crystal  symmetry  system  method  remark  result
trigonal KNi2GaO6  P-31m, No. 162  substitutional Pd on the Ni site (Pd_Ni)  an ML model of the study of a defect (r2SCAN, against HSE06's band edges)  further charges may be stable  E_form (mid-gap Fermi level, growth conditions favoring the defect) 0.59 eV
29.1La2O3-20.1Nb2O5-35.8ZrO2-14.9TiO2 glass (mol%)  -  -  ML-r2SCAN+rVV10  a learned potential made the glass  density ρ 5.49 g/cm3
monoclinic WPt3(4 0 -3) slab  Cm, No. 8  -  ML-r2SCAN+rVV10  -  vacuum work function 5.42 eV
orthorhombic calcium metagermanate  Pnma, No. 62  O self-interstitial (O_i)  an ML model of the study of a defect (r2SCAN, against HSE06's band edges)  further charges may be stable  E_form (mid-gap Fermi level, growth conditions favoring the defect) 3.83 eV
In0.6875Al0.3125As/Ge interface grown on Si(001)  -  -  ML-HSE06+SOC  this method failed a lab check  CBO (Ge − In0.6875Al0.3125As) 0.24 eV
amorphous Mg40Si37Al23 oxide  -  -  an ML model of a learned potential  -  density ρ 2.66 g/cm3
2L-NbMoS4  -  -  ML-r2SCAN+rVV10  this method failed a lab check  W_sep 0.379 J m⁻²
rhombohedral RbMg2(BO3)Br2  R32, No. 155  -  ML-r2SCAN  -  optical permittivity ε_opt 2.37
TiNiSn(100)/BaSnO3(100) junction  -  -  ML-r2SCAN+rVV10 with HSE06 band edges  -  VBO (TiNiSn − BaSnO3) 2.58 eV
In0.1875Ga0.8125As/MgSe interface grown on InP(001)  -  -  ML-HSE06+SOC  this method failed a lab check  CBO (MgSe − In0.1875Ga0.8125As) 0.93 eV
a-Zr0.7Sr0.3O1.24Nb0.31/GaN heterojunction  -  -  ML-r2SCAN with hybrid band edges  a learned potential made the glass; this method failed a lab check  conduction-edge offset (barrier for electrons) 1.21 eV
WCoRuIn  F-43m  -  ML-r2SCAN  -  plasma energy ħω_p 1.70 eV
LiZnSc3V2N6  R3m  -  ML-r2SCAN  -  G-modulus 123 GPa
cubic Ca3SnO  Pm-3m, No. 221  O diffusing interstitially, path: the easiest  ML-r2SCAN+rVV10 on a learned potential's paths  -  E_mig 0.62 eV
triclinic Y7HfW7SiO32  P1, No. 1  -  ML-r2SCAN+U+rVV10  -  bulk modulus 158 GPa
amorphous La63Se37 oxynitride with 8% N  -  -  ML-HSE06  a learned potential made the glass  predicted Eg including tail states 4.22 eV
amorphous Hf92Mo5Si3 oxide  -  -  ML-r2SCAN+rVV10  a learned potential made the glass  density ρ 9.02 g/cm3
Ru(0001) on Mo2N(001) (anti-anatase structure)  -  -  ML-r2SCAN+rVV10  this method failed a lab check  ideal work of separation 4.22 J m⁻²
monoclinic C18H6F6V2S4  P2_1/c, No. 14  F vacancy (Vac_F)  ML-DD-RSH-CAM  further charges may be stable  trap level Et − Ev (0/-) 3.56 eV
LiTl2ThCl6  C2/m  -  ML-r2SCAN+U+rVV10  -  CBM effective mass 1.24 m_e
orthorhombic Sc3Fe2Sn7  Cmmm, No. 65  -  ML-r2SCAN  -  ΔHf -0.20 eV/atom
tetragonal CaPdSn3  I4mm, No. 107  -  ML-r2SCAN  -  ΔHf -0.47 eV/atom
TiN(001)/ZrO2(−111) (baddeleyite type)  -  -  ML-r2SCAN+rVV10  this method failed a lab check  ideal work of separation 1.24 J m⁻²
rhombohedral Sr4O3F2  R-3m, No. 166  O self-interstitial (O_i)  ML-r2SCAN with HSE06 band edges  further charges may be stable  trap level Et − Ev (0/-) 2.62 eV
In0.625Al0.0625Ga0.3125As/AlAs interface grown on In0.3125Ga0.6875As(001)  -  -  ML-HSE06+SOC  this method failed a lab check  CBO (AlAs − In0.625Al0.0625Ga0.3125As) 0.59 eV
CaZnS2  P3m1  Ca migration by the vacancy mechanism, charge: 2, path: the easiest  ML-HSE06 on a learned potential's paths  -  E_mig 0.73 eV
hexagonal ZrTaAlC(10-10) slab  P6_3mc, No. 186  -  ML-r2SCAN  -  vacuum work function 3.90 eV
Cu2SnTe3(010)/Sb2TeSe2(0001) stack  -  -  ML-r2SCAN+rVV10 with HSE06 band edges  this method failed a lab check  electron Schottky barrier -0.01 eV
Si0.59375Ge0.28125Sn0.125/Si0.25Ge0.75 interface grown on Si0.75Ge0.25(110)  -  -  ML-HSE06+SOC  this method failed a lab check  VBO (Si0.59375Ge0.28125Sn0.125 − Si0.25Ge0.75) -0.06 eV
Sc3Zr on amorphous ZrO2  -  -  ML-r2SCAN  a learned potential made the glass  unrelaxed interfacial separation energy per unit area 4.89 J m⁻²
amorphous SiO2/HfO2 with a mixed-oxide dipole layer (75% Nb, 25% Ac)  -  -  ML-r2SCAN  a learned potential made the glass; this method failed a lab check; the HfO2 is largely crystalline  Vt shift -0.288 V
CaS(100)/MgGeAs2(100) junction  -  -  ML-r2SCAN+rVV10 with HSE06 band edges  -  VBO (CaS − MgGeAs2) -1.73 eV